# Approximate values from a learned model for real and hypothetical materials (not calculations)

| formula | symmetry | case | method | result |
|---|---|---|---|---|
| cubic Zr3Sb | Pm-3m | (211) face | ML-RPBE | H adsorption energy (RPBE) -0.99 eV |
| trigonal Ir2PdZn6 | P-31m | (11-20) face | ML-r2SCAN | DFT-r2SCAN CO adsorption energy -1.98 eV |
| orthorhombic LaCo2In5 | Immm | (017) face | ML-RPBE | N adsorption energy (RPBE) -0.27 eV |
| Pt2CsSi2 | P63/mmc | (0001) surface | ML-BEEF-vdW, on RPBE's structures | BEEF-vdW hydrogen adsorption energy E_ads 0.08 eV |
| monoclinic Ta2Ga3As | P21/m | (001) face | ML-BEEF-vdW, on RPBE's structures | BEEF-vdW oxygen adsorption energy E_ads -0.19 eV |
| tetragonal BaS3 | P-421m | (101) face | an ML model of the study of adsorption in HSE06+D4 (starting from r2SCAN's structures) | energy of adsorption of hydrogen from D4-corrected HSE06 0.38 eV |
| tetragonal HfZr2GeC4 | P4mm | (102) face | an ML model of the study of adsorption in HSE06+D4 (starting from r2SCAN's structures) | adsorption energy E_ads of CO calculated using HSE06 with the D4 dispersion correction -1.67 eV |
| monoclinic LuCaGaO4 | P21 | (10-1) face | an ML model of the study of adsorption in HSE06 (starting from r2SCAN's structures) | hybrid-DFT (HSE06) adsorption energy for *F 0.86 eV |